Learned estimates of DFT results for known or invented materials (not first-principles results)

compound & space group & method & effective mass (holes) [m0] \\
\hline
Li₂RbB₂As₂HO₁₁ & P2₁/c, No. 14 & ML-DFT-r2SCAN & 20 \\
Sr$_4$Ca$_4$MgSb$_6$ & P2$_1$ & ML-r2SCAN+rVV10 & 0.5 \\
TlAlSe3 & P21/c & ML-r2SCAN+rVV10 & 1.2 \\
SrAl2Cl8 & I41/acd & ML-r2SCAN+rVV10 & 9 \\
CrFe$_3$BiWO$_{10}$ & Pc & ML-r2SCAN+U & 11 \\
K$_2$CdH$_4$ & Pnma & ML-DFT-r2SCAN & 2.4 \\
N$_2$Se$_3$I$_2$ & P3 & ML-r2SCAN+rVV10 & 1.1 \\
CaAu$_2$F$_8$ & P4/mcc & ML-DFT-r2SCAN & 4 \\
Rb$_3$CsO$_2$ & C2/m & ML-r2SCAN+rVV10 & 5 \\
Zr3V(PO4)4 & Pm & ML-r2SCAN+U & 26 \\
TiMn2NbPdO10 & P42nm & ML-r2SCAN+U & 3.1 \\
KSrHgP & F$\bar{4}$3m & ML-r2SCAN+rVV10 & 0.5 \\
Li14H6K2O18Tb2 & P-1 & ML-r2SCAN+rVV10 & 7 \\
BiH34C13N7Cl6O6 & I-4c2 & ML-r2SCAN+rVV10 & 5 \\
CaMg24Zn3Ni4O32 & I4/mmm & ML-r2SCAN+U & 2.2 \\
Th$_3$H$_6$C$_5$S$_2$N$_5$ & P$\bar{1}$ & ML-r2SCAN+rVV10 & 2.7 \\
K$_{20}$Cr$_5$S$_{12}$O$_8$ & Pm$\bar{3}$m & ML-r2SCAN+rVV10 & 20 \\
MgSnB$_2$O$_6$ & C2/c & ML-DFT-r2SCAN & 3.2 \\
Li$_2$InGaS$_4$ & I$\bar{4}$ & ML-DFT-r2SCAN & 1.1 \\
Sr$_2$FePaO$_6$ & R3 & ML-r2SCAN+U & 2.9 \\
NASICON-type AgHf$_2$(PO$_4$)$_3$ & - & ML-DFT-r2SCAN & 6 \\
BaAg2Pa2S7 & I4/mmm & ML-r2SCAN+rVV10 & 0.7 \\
Ge15H14B2O & P-1 & ML-r2SCAN+rVV10 & 1.0 \\
Mg4Mn3CoO8 & P41 & ML-r2SCAN+U & 5 \\